{"compound": "YCr2Se4", "space_group": "I41/amd", "system": "(100) surface", "method": "ML-BEEF-vdW, on RPBE's structures", "energy of adsorption Ead of oxygen at the BEEF-vdW level [eV]": -0.08}
{"compound": "a-SiO2/(Ac,La)Ox/a-HfO2 (Ac:La = 50:50 in the interlayer)", "method": "ML-DFT-r2SCAN", "remark": "a learned potential made the glass; this method failed a lab check; the HfO2 is largely crystalline", "threshold voltage shift [V]": -0.630}
{"compound": "non-crystalline AsTeS (atomic ratio As:Te:S = 6:72:22)", "method": "ML-r²SCAN+rVV10", "remark": "a learned potential made the glass", "E-modulus [GPa]": 18.2}
{"compound": "non-crystalline SiSbSe (atomic ratio Si:Sb:Se = 9:46:45)", "method": "an ML model of a learned potential", "mass per unit volume [g/cc]": 4.96}
{"compound": "interface of β-Al0.75Ga1.25O3 with β-Al0.25In0.25Ga1.5O3 on β-Al0.75Ga1.25O3(−201)", "method": "an ML model of a dielectric-dependent hybrid + SOC", "remark": "this method failed a lab check", "conduction-band edge of the second layer above that of the first layer [eV]": -0.54}
{"compound": "hexagonal As2S2ScV2(0001)", "space_group": "No. 194", "method": "ML-DFT-r2SCAN", "WF [eV]": 6.05}
{"compound": "Sn(100)/WO3(001) stack", "method": "ML-r²SCAN+rVV10 with HSE06 band edges", "n-type Schottky barrier height [eV]": 0.21}
{"compound": "monoclinic Ce2Co2CuS7", "space_group": "No. 5", "method": "ML-DFT-r2SCAN", "plasma frequency [eV]": 0.86}
{"compound": "bilayer of HfTeSe", "method": "ML-r²SCAN+rVV10", "remark": "this method failed a lab check", "W_sep [J m⁻²]": 0.287}
{"compound": "P-3m1 La2O2S(01-11) on Pmn21 AgCu2PS4(010)", "method": "ML-r²SCAN+rVV10 with HSE06 band edges", "valence-band edge of the film above that of the substrate [eV]": -0.61}
{"compound": "monoclinic Cd4Mg6Sn3SrZn2", "space_group": "No. 8", "method": "ML-DFT-r2SCAN", "ΔHf [eV per atom]": -0.17}
{"compound": "Mg3Be2VN6", "space_group": "P-1", "method": "ML-DFT-r2SCAN", "electron effective mass m* [m0]": 1.86}